Estimated by a model fitted to DFT

P63/mmc Ru(0001) on I41/amd TiO2(112) was studied in ML-estimated r2SCAN+rVV10 (remark: this method failed a lab check: work of separation), where its work of separation equals 1.2 J m⁻².
Within ML-estimated r2SCAN+rVV10, a molybdenum phosphide (0001)/tantalum(111) junction is found to have a work of separation of 4.7 J m⁻².
Within ML-estimated r2SCAN+rVV10, a nickel disilicide (110)/gallium(III) selenide (010) junction (remark: this method failed a lab check: work of separation) is found to have a work of separation of 0.8 J m⁻².
I4/mmm SnF4(001) on Fm-3m BaS(100) was studied in ML-estimated r2SCAN+rVV10, where its work of separation equals 0.4 J m⁻².
a PrHg(111)/Ti2InN(0001) junction was studied in ML-estimated r2SCAN+rVV10, where its work of separation equals 2.8 J m⁻².
a diniobium carbide (011)/silica(110) (I-42d) junction was studied in ML-estimated r2SCAN+rVV10 (remark: this method failed a lab check: work of separation), where its work of separation equals 1.8 J m⁻².
a palladium silicide (0001)/cubic hafnium oxide (111) junction was studied in ML-estimated r2SCAN+rVV10 (remark: this method failed a lab check: work of separation), where its work of separation equals 1.1 J m⁻².
Within ML-estimated r2SCAN+rVV10, Ir(001) on GaN(11−20) (wurtzite structure) (remark: this method failed its lab check) is found to have a work of separation of 2.8 J m⁻².
a TiRu(110)/CsAgO(110) junction was studied in ML-estimated r2SCAN+rVV10 (remark: this method failed a lab check: work of separation), where its work of separation equals 1.4 J m⁻².
Within ML-estimated r2SCAN+rVV10, a nickel(110)/Cu2HgGeS4(103) junction (remark: this method failed a lab check: work of separation) is found to have a work of separation of 2.7 J m⁻².
an AgMg(110)/Ta-terminated Ta2AlC(0001) stack was studied in ML-estimated r2SCAN+rVV10 (remark: this method has passed no lab check, and failed one on pairs that react), where its work of separation equals 3.2 J m⁻².
an AuSn(0001)/YMg(100) junction was studied in ML-estimated r2SCAN+rVV10, where its work of separation equals 3.5 J m⁻².
Within ML-estimated r2SCAN+rVV10, Pb(111) on LaAlO3(10−10) (rhombohedral perovskite structure) (remark: this method failed a lab check: a work of adhesion's change between two substrates) is found to have a work of separation of 0.5 J m⁻².
a copper(111)/YNiBi(110) junction was studied in ML-estimated r2SCAN+rVV10 (remark: this method failed a lab check: work of separation), where its work of separation equals 2.2 J m⁻².
Within ML-estimated r2SCAN+rVV10, a copper germanide (001)/lead sulfide (100) junction (remark: this method failed a lab check: work of separation) is found to have a work of separation of 1.2 J m⁻².
Within ML-estimated r2SCAN+rVV10, Co(0001) on Ta-ended TaN(0001) (tungsten carbide structure) (remark: this method has passed no lab check, and failed one on pairs that react) is found to have a work of separation of 5.9 J m⁻².